{"formula": "a-HfO₂–GaAu interface", "xc": "ML-r²SCAN", "remark": "a learned potential made the glass", "unrelaxed work of separation [J/m²]": 1.02}
{"formula": "a-Al₂O₃–crystalline Ti₃HfC₄ interface", "xc": "ML-r²SCAN", "remark": "a learned potential made the glass", "unrelaxed work of separation [J/m²]": 1.43}
{"formula": "a-HfSiO₄–AuCr interface", "xc": "ML-r²SCAN", "remark": "a learned potential made the glass", "unrelaxed work of separation [J/m²]": 0.73}
{"formula": "a-HfO₂–Ti₃Cd interface, with 7 O/nm² at the interface", "xc": "ML-r²SCAN", "remark": "a learned potential made the glass", "unrelaxed work of separation [J/m²]": 3.43}
{"formula": "RhPd on amorphous ZrO2", "xc": "ML-r²SCAN", "remark": "a learned potential made the glass", "unrelaxed work of separation [J/m²]": 1.43}
{"formula": "a-SiO₂–V₃Bi interface", "xc": "ML-r²SCAN", "remark": "a learned potential made the glass", "unrelaxed work of separation [J/m²]": 0.14}
{"formula": "Ba3Ca on amorphous Al2O3 with 7 O/nm² between them", "xc": "ML-r²SCAN", "remark": "a learned potential made the glass", "unrelaxed work of separation [J/m²]": 2.40}
{"formula": "a-Al₂O₃–crystalline YZrN₂ interface", "xc": "ML-r²SCAN", "remark": "a learned potential made the glass", "unrelaxed work of separation [J/m²]": 1.92}
{"formula": "crystalline Si on amorphous Al2O3", "xc": "ML-r²SCAN", "remark": "a learned potential made the glass", "unrelaxed work of separation [J/m²]": 1.94}
{"formula": "a-Al₂O₃–Au₃Ag interface, with 4.5 O/nm² at the interface", "xc": "ML-r²SCAN", "remark": "a learned potential made the glass", "unrelaxed work of separation [J/m²]": 2.35}
{"formula": "Co3Ga on amorphous Al2O3 with 7 O/nm² between them", "xc": "ML-r²SCAN", "remark": "a learned potential made the glass", "unrelaxed work of separation [J/m²]": 2.19}
{"formula": "a-Al₂O₃–crystalline Ta₃MoC₄ interface", "xc": "ML-r²SCAN", "remark": "a learned potential made the glass", "unrelaxed work of separation [J/m²]": 1.29}
{"formula": "a-SiO₂–Zr₃Ni interface", "xc": "ML-r²SCAN", "remark": "a learned potential made the glass", "unrelaxed work of separation [J/m²]": 2.88}
{"formula": "a-Al₂O₃–Ti₃Lu interface", "xc": "ML-r²SCAN", "remark": "a learned potential made the glass", "unrelaxed work of separation [J/m²]": 4.05}
{"formula": "a-HfO₂–GaPt interface", "xc": "ML-r²SCAN", "remark": "a learned potential made the glass", "unrelaxed work of separation [J/m²]": 1.25}
{"formula": "a-SiO₂–HfMn interface", "xc": "ML-r²SCAN", "remark": "a learned potential made the glass", "unrelaxed work of separation [J/m²]": 2.58}
{"formula": "a-Al₂O₃–Au₃Zn interface", "xc": "ML-r²SCAN", "remark": "a learned potential made the glass", "unrelaxed work of separation [J/m²]": 0.81}
{"formula": "a-HfO₂–crystalline YNi interface", "xc": "ML-r²SCAN", "remark": "a learned potential made the glass", "unrelaxed work of separation [J/m²]": 3.63}
{"formula": "a-ZrO₂–crystalline Ta₃ZrN₄ interface, with 7 O/nm² at the interface", "xc": "ML-r²SCAN", "remark": "a learned potential made the glass", "unrelaxed work of separation [J/m²]": 4.57}
{"formula": "largely disordered Cd on amorphous ZrO2", "xc": "ML-r²SCAN", "remark": "a learned potential made the glass", "unrelaxed work of separation [J/m²]": 0.47}
{"formula": "crystalline Nb3W on amorphous HfO2 with 4.5 O/nm² between them", "xc": "ML-r²SCAN", "remark": "a learned potential made the glass", "unrelaxed work of separation [J/m²]": 3.28}
{"formula": "a-SiO₂–Mo₃Nb interface", "xc": "ML-r²SCAN", "remark": "a learned potential made the glass", "unrelaxed work of separation [J/m²]": 1.92}
{"formula": "a-Al₂O₃–Ta₃Zr interface", "xc": "ML-r²SCAN", "remark": "a learned potential made the glass", "unrelaxed work of separation [J/m²]": 3.30}
{"formula": "Pt3Tc on amorphous HfSiO4", "xc": "ML-r²SCAN", "remark": "a learned potential made the glass", "unrelaxed work of separation [J/m²]": 1.02}
{"formula": "Ir3Ru on amorphous ZrO2 with 2 O/nm² between them", "xc": "ML-r²SCAN", "remark": "a learned potential made the glass", "unrelaxed work of separation [J/m²]": 2.14}
{"formula": "crystalline Pd3Ti on amorphous Al2O3", "xc": "ML-r²SCAN", "remark": "a learned potential made the glass", "unrelaxed work of separation [J/m²]": 2.41}
{"formula": "a-ZrO₂–Cd₃Sn interface", "xc": "ML-r²SCAN", "remark": "a learned potential made the glass", "unrelaxed work of separation [J/m²]": 0.50}
{"formula": "a-Al₂O₃–crystalline Ta₃MoN₄ interface", "xc": "ML-r²SCAN", "remark": "a learned potential made the glass", "unrelaxed work of separation [J/m²]": 1.06}
{"formula": "a-SiO₂–AlOs interface", "xc": "ML-r²SCAN", "remark": "a learned potential made the glass", "unrelaxed work of separation [J/m²]": 0.93}
{"formula": "Hf3Co on amorphous HfSiO4", "xc": "ML-r²SCAN", "remark": "a learned potential made the glass", "unrelaxed work of separation [J/m²]": 2.86}
{"formula": "a-HfSiO₄–crystalline PtVN₂ interface", "xc": "ML-r²SCAN", "remark": "a learned potential made the glass", "unrelaxed work of separation [J/m²]": 1.17}
{"formula": "LuPb on amorphous ZrO2", "xc": "ML-r²SCAN", "remark": "a learned potential made the glass", "unrelaxed work of separation [J/m²]": 2.83}